Ni6MgS5 (C2/m) by ML-DFT (r2SCAN) => Im ε_inter at ħω = 1.5 eV 19
Rh5Ni7 (C2/m) by ML-DFT (r2SCAN) => Im ε_inter at ħω = 1.5 eV 40
Pd8Ru (I4/mmm) by ML-DFT (r2SCAN) => Im ε_inter at ħω = 1.5 eV 36
Y2Ni2Rh (P4/mbm) by ML-DFT (r2SCAN) => Im ε_inter at ħω = 1.5 eV 31
TiVMoAl (F-43m) by ML-DFT (r2SCAN) => Im ε_inter at ħω = 1.5 eV 33
LaRu2GaC (Cmcm) by ML-DFT (r2SCAN) => Im ε_inter at ħω = 1.5 eV 24
Sc3Ni2Se9S2 (Cmm2) by ML-r2SCAN+rVV10 => Im ε_inter at ħω = 1.5 eV 11
FeMn4 (Pnnm) by ML-DFT (r2SCAN) => Im ε_inter at ħω = 1.5 eV 26
Sr2LiCa2Au5 (P4/mmm) by ML-DFT (r2SCAN) => Im ε_inter at ħω = 1.5 eV 7
Mg2Rh2B (I4/mmm) by ML-DFT (r2SCAN) => Im ε_inter at ħω = 1.5 eV 14
Ga5S8 (F-43m) by ML-DFT (r2SCAN) => Im ε_inter at ħω = 1.5 eV 0.8
La2YTi3Zn6 (Fm-3m) by ML-DFT (r2SCAN) => Im ε_inter at ħω = 1.5 eV 26
Mn2Al11Ga6Ru3 (P-1) by ML-DFT (r2SCAN) => Im ε_inter at ħω = 1.5 eV 22
Ca4GaSnN2 (P-6m2) by ML-DFT (r2SCAN) => Im ε_inter at ħω = 1.5 eV 9
SrMgAl6 (Pmm2) by ML-DFT (r2SCAN) => Im ε_inter at ħω = 1.5 eV 40
Pt6BGe (P4/mmm) by ML-DFT (r2SCAN) => Im ε_inter at ħω = 1.5 eV 32
Ba6Si5Y (Cmmm) by ML-DFT (r2SCAN) => Im ε_inter at ħω = 1.5 eV 13
Al4RhPt (C2/m) by ML-DFT (r2SCAN) => Im ε_inter at ħω = 1.5 eV 18
Sc3Ni2Al7 (R-3m) by ML-DFT (r2SCAN) => Im ε_inter at ħω = 1.5 eV 20
Ce5AgAl4 (P4/mmm) by ML-DFT (r2SCAN) => Im ε_inter at ħω = 1.5 eV 31
Ti5Al2As (I4/mcm) by ML-DFT (r2SCAN) => Im ε_inter at ħω = 1.5 eV 23
Hf3Rh2Ru (P4/mmm) by ML-DFT (r2SCAN) => Im ε_inter at ħω = 1.5 eV 15
YOsSb (P-62m) by ML-DFT (r2SCAN) => Im ε_inter at ħω = 1.5 eV 15
W2Rh3Ge (P63/mmc) by ML-DFT (r2SCAN) => Im ε_inter at ħω = 1.5 eV 37
Ti2BiTe (R3m) by ML-r2SCAN+rVV10 => Im ε_inter at ħω = 1.5 eV 19
In2Ag2Bi7As8 (Pmm2) by ML-r2SCAN+rVV10 => Im ε_inter at ħω = 1.5 eV 38
LaPrGeS (R3m) by ML-r2SCAN+rVV10 => Im ε_inter at ħω = 1.5 eV 10
Hf3Zr3InBi2 (P-62m) by ML-DFT (r2SCAN) => Im ε_inter at ħω = 1.5 eV 31
Ba2Ca8Zn6Cu6IrAu3 (Fm-3m) by ML-DFT (r2SCAN) => Im ε_inter at ħω = 1.5 eV 20
BaScAu2 (Fm-3m) by ML-DFT (r2SCAN) => Im ε_inter at ħω = 1.5 eV 9
MgTaCo2 (P4/mmm) by ML-DFT (r2SCAN) => Im ε_inter at ħω = 1.5 eV 20
MgIn2ZnGa2 (P21/m) by ML-DFT (r2SCAN) => Im ε_inter at ħω = 1.5 eV 50